Machine-learning estimates, not calculations

estimated r2SCAN+rVV10 run on P6/mmm TaB2(10-12) on Fm-3m CoSi2(110) finished: work of separation = 3.5 J/m²
estimated r2SCAN+rVV10 run on cubic NiAl (110) on chalcopyrite CaGeN2 (110) (remark: this method failed a lab check: work of separation) finished: work of separation = 1.5 J/m²
estimated r2SCAN+rVV10 run on bcc W (100) on emplectite BiCuS2 (001) (remark: this method failed a lab check: work of separation) finished: work of separation = 3.2 J/m²
estimated r2SCAN+rVV10 run on fcc Co (100) on tetragonal TaO2 (100) finished: work of separation = 2.2 J/m²
estimated r2SCAN+rVV10 run on cubic HfRu (110) on tetragonal Nb5Se4 (110) finished: work of separation = 2.3 J/m²
estimated r2SCAN+rVV10 run on P63/mmc CuS(0001) on Fm-3m Rh(111) finished: work of separation = 2.3 J/m²
estimated r2SCAN+rVV10 run on I-43d Cu15Si4(100) on Fm-3m ThSe(100) finished: work of separation = 2.1 J/m²
estimated r2SCAN+rVV10 run on tetragonal Ca4Sb2O (001) on cubic Ag2O (100) finished: work of separation = 2.2 J/m²
estimated r2SCAN+rVV10 run on rhombohedral KLuS2 (0001) on wurtz-stannite Cu2HgSiSe4 (010) finished: work of separation = 0.4 J/m²
estimated r2SCAN+rVV10 run on tetragonal CoPt (001) on rhombohedral Bi2GeTe4 (0001) (remark: this method failed a lab check: work of separation) finished: work of separation = 2 J/m²
estimated r2SCAN+rVV10 run on F-43m GaN(100) on Pn-3m SiC2N4(100) finished: work of separation = 2.6 J/m²
estimated r2SCAN+rVV10 run on cubic YMg (110) on monoclinic Ta6S (10-1) finished: work of separation = 2.7 J/m²
estimated r2SCAN+rVV10 run on orthorhombic SrSnO3 (001) on orthorhombic PdS2 (001) finished: work of separation = 0.4 J/m²
estimated r2SCAN+rVV10 run on hexagonal PtSn (10-11) on antifluorite Mg2Si (111) (remark: this method failed a lab check: work of separation) finished: work of separation = 2.4 J/m²
estimated r2SCAN+rVV10 run on P42/mnm GeO2(110) on R3m CsGeI3(11-20) finished: work of separation = 0.4 J/m²
estimated r2SCAN+rVV10 run on orthorhombic Co2Si (100) on tetragonal K2PtCl4 (001) (remark: this method failed a lab check: work of separation) finished: work of separation = 1 J/m²
estimated r2SCAN+rVV10 run on tetragonal InBi (102) on monoclinic YTaO4 (001) (remark: this method failed a lab check: work of separation) finished: work of separation = 0.5 J/m²
estimated r2SCAN+rVV10 run on trigonal Nd2O2Se (0001) on rosiaite-type PbSb2O6 (11-20) finished: work of separation = 1.5 J/m²
estimated r2SCAN+rVV10 run on film of Ru (0001) on Si-ended W5Si3 (110) (W5Si3 structure) (remark: this method has passed no lab check, and failed one on pairs that react) finished: work of separation = 4.4 J/m²
estimated r2SCAN+rVV10 run on B2 ErMg (100) on cubic TiC (100) finished: work of separation = 2.6 J/m²
estimated r2SCAN+rVV10 run on Fm-3m ScSe(100) on I-42m Cu2HgSiTe4(001) (remark: this method failed a lab check: work of separation) finished: work of separation = 0.5 J/m²
estimated r2SCAN+rVV10 run on L21 Co2MnAl (100) on cubic SrTiO3 (100) (remark: this method failed a lab check: work of separation) finished: work of separation = 3 J/m²
estimated r2SCAN+rVV10 run on hexagonal Pd2Si (11-21) on hexagonal Sr (10-10) finished: work of separation = 2.1 J/m²
estimated r2SCAN+rVV10 run on hexagonal MgB2 (10-11) on cubic MgAg (111) finished: work of separation = 1.8 J/m²